# Properties predicted by machine learning for real and hypothetical materials (not calculations)

Within ML-r2SCAN, Ga7Ge2 (space group P-1) is found to have a cohesive energy (E_coh) of 3.03 eV per atom. Within ML-r2SCAN, Ca4Cu2IrAuN2 (space group No. 174) is found to have a cohesive energy (E_coh) of 4.26 eV per atom. Na3Ta12S31 (space group No. 6) was studied in ML-r2SCAN, where its cohesive energy (E_coh) equals 5.33 eV per atom. ZnZr6Si2 (space group No. 189) was studied in ML-r2SCAN, where its cohesive energy (E_coh) equals 5.54 eV per atom. Within ML-r2SCAN, LaCuSeTe (space group No. 14) is found to have a cohesive energy (E_coh) of 4.55 eV per atom. BiAl2O6 (space group No. 44) was studied in ML-r2SCAN+rVV10, where its cohesive energy (E_coh) equals 5.07 eV per atom. Na3Eu2NbS6 (space group No. 12) was studied in ML-r2SCAN, where its cohesive energy (E_coh) equals 4.36 eV per atom. CaMgIn3 (space group No. 119) was studied in ML-r2SCAN, where its cohesive energy (E_coh) equals 2.56 eV per atom. Ni2IrCu (space group No. 51) was studied in ML-r2SCAN, where its cohesive energy (E_coh) equals 5.05 eV per atom. TlCaGa3Ge5O16 (space group No. 166) was studied in ML-r2SCAN+rVV10, where its cohesive energy (E_coh) equals 5.05 eV per atom. Pu3Hf3TeSe5 (space group I4/mmm) was studied in ML-r2SCAN+rVV10, where its cohesive energy (E_coh) equals 5.48 eV per atom. Within ML-r2SCAN, Sr3ScTi2Ga12 (space group No. 8) is found to have a cohesive energy (E_coh) of 3.41 eV per atom. Within ML-r2SCAN, Ta4C (space group No. 64) is found to have a cohesive energy (E_coh) of 7.95 eV per atom. Zr7Sc6Ti4N18 (space group No. 166) was studied in ML-r2SCAN, where its cohesive energy (E_coh) equals 6.80 eV per atom. NaTiPdAgC2 (space group I212121) was studied in ML-r2SCAN, where its cohesive energy (E_coh) equals 4.88 eV per atom. Rb6Cu3Sn2As8 (space group Cm) was studied in ML-r2SCAN+rVV10, where its cohesive energy (E_coh) equals 2.98 eV per atom. Within ML-r2SCAN, Te6B (space group No. 8) is found to have a cohesive energy (E_coh) of 2.74 eV per atom. Within ML-r2SCAN, Hf3NiN (space group Cmcm) is found to have a cohesive energy (E_coh) of 6.80 eV per atom. Within ML-r2SCAN, VNiCuMg (space group P4mm) is found to have a cohesive energy (E_coh) of 3.82 eV per atom. Within ML-r2SCAN, LiSiPdSn (space group No. 216) is found to have a cohesive energy (E_coh) of 3.66 eV per atom. TiCu3RuP4 (space group No. 12) was studied in ML-r2SCAN+rVV10, where its cohesive energy (E_coh) equals 4.69 eV per atom. MnNbFeAgAu (space group No. 139) was studied in ML-r2SCAN, where its cohesive energy (E_coh) equals 4.09 eV per atom. CuHfO3 (space group P21/c) was studied in ML-r2SCAN, where its cohesive energy (E_coh) equals 6.26 eV per atom. Within ML-r2SCAN, Zr16MnAg5Ru2Pt2 (space group No. 2) is found to have a cohesive energy (E_coh) of 5.39 eV per atom.